ML estimates for known or invented materials (not simulated directly):

ML-r2SCAN with HSE06 band edges run on Sc2Pt on an InAs(100) substrate (remark: this method failed a lab check) finished: Schottky barrier height for electrons = -0.6 eV
ML-DFT (r2SCAN) run on AuZr–HfO2 interface (remark: a learned potential made the glass) finished: work of adhesion Wad for rigid separation = 3.0 J/m^2
ML-DFT-PBEsol run on GdBi3 [P63/mmc], (30-31) surface finished: E_vac − EF = 4.0 eV
ML-r2SCAN+rVV10 run on C28H26N4PtS4 [P-1] finished: predicted Eg = 1.5 eV
ML-r2SCAN+U run on CoMg2O6Pa [Fm-3m] finished: ΔEf = -2.7 eV atom⁻¹
ML-DFT (r2SCAN) run on Pd3Pt6Sc4Sn2Te3 [Cm] finished: bulk modulus = 120 GPa
ML-DFT (r2SCAN) run on Li3Pd [Fm-3m], (111) facet finished: E_vac − EF = 2.8 eV
ML-r2SCAN+rVV10 run on AlP(110) on Ir(100) (remark: this method failed a lab check) finished: interfacial work of separation = 4.0 J/m^2